1. amorphous La87Al10Hf3 oxynitride with 5% N: ML-r2SCAN (remark: a learned potential made the glass) static dielectric constant ε0 25.8
2. In(101) coating on Y2SiO5(−111): ML-r²SCAN+rVV10 with HSE06 band edges electron injection barrier 2.60 eV
3. a-In0.92P0.08Ox: ML-r²SCAN+rVV10 (remark: a learned potential made the glass) density (d) 6.55 g/cm3
4. BaCa7Mn15BeP16 [P3m1, No. 156], missing P atom: ML-DD-RSH-CAM (remark: further charges may be stable) (0/1−) acceptor level above the valence band 1.35 eV
5. Pm-3m SrTiO3(110) on Fm-3m Rb2TeCl6(110): ML-r²SCAN+rVV10 with HSE06 band edges valence band offset (SrTiO3 relative to Rb2TeCl6) 0.28 eV
6. CrF6 [Pnma, No. 62]: ML-r2SCAN ε∞ (r2SCAN) 2.71
7. a-Zn0.53Ga0.28Zr0.11Al0.08Ox: ML-r²SCAN+rVV10 (remark: a learned potential made the glass) elastic modulus 102 GPa
8. Zr3ZnN [Pm-3m, No. 221], pair of Zr_Zn and Zn_Zr antisite defects, charge: 0: ML-r2SCAN formation energy of a pair of neighbouring anti-site defects 2.67 eV
9. Au(100) [Fm-3m]/K2PtCl6(100) [Fm-3m]: ML-r²SCAN+rVV10 with HSE06 band edges (remark: this method failed a lab check) electron injection barrier 0.75 eV
10. La3Mg3Co3Ge7 [Pm, No. 6], (100) facet: an ML model of the study of adsorption in HSE06 (starting from r²SCAN's structures) hydrogen adsorption energy calculated with the HSE06 hybrid functional -0.63 eV
11. BaHo2PtO5 [Pnma, No. 62]: ML-r²SCAN, without spin-orbit coupling, over all directions electron effective mass m* 1.67 m_0
12. Pb(OH)I [C2/m, No. 12]: ML-rev-vdW-DF2 ΔEf -0.96 eV per atom